Surrogate-model predictions

| Formula | Theory | Remark | Work of separation (WoS) [J/m2] |
|---|---|---|---|
| fcc Co (110)/tetragonal HfSiS (001) | ML-estimated r2SCAN+rVV10 | - | 1.68 |
| spinel Ag2MoO4 (111)/orthorhombic PdF4 (110) | ML-estimated r2SCAN+rVV10 | - | 1.66 |
| cubic PdCu3 (110)/perovskite Ti3AlN (110) | ML-estimated r2SCAN+rVV10 | - | 4.16 |
| tetragonal Hf2Si (001)/orthorhombic RuSb2 (101) | ML-estimated r2SCAN+rVV10 | this method failed a lab check: work of separation | 4.05 |
| Fm-3m TiN(100) on P63/mmc Hf(10-10) | ML-estimated r2SCAN+rVV10 | - | 2.68 |
| rhombohedral KErS2 (0001)/InSe (0001) (P-6m2) | ML-estimated r2SCAN+rVV10 | - | 0.24 |
| L12 VIr3 (100)/monoclinic TiS3 (001) | ML-estimated r2SCAN+rVV10 | this method failed a lab check: work of separation | 2.66 |
| hexagonal Co (0001)/NaCl-type ThGe (100) | ML-estimated r2SCAN+rVV10 | - | 3.14 |
| hexagonal Ru (10-10)/hexagonal Tm (0001) | ML-estimated r2SCAN+rVV10 | - | 4.71 |
| TaN (10-10) (P-6m2)/hexagonal NbB2 (11-20) | ML-estimated r2SCAN+rVV10 | - | 2.25 |
| orthorhombic Y3Ge5 (011)/AlB2-type YSi2 (10-10) | ML-estimated r2SCAN+rVV10 | - | 1.79 |
| P63mc MgTe(10-10) on P63/m AcCl3(10-10) | ML-estimated r2SCAN+rVV10 | - | 0.33 |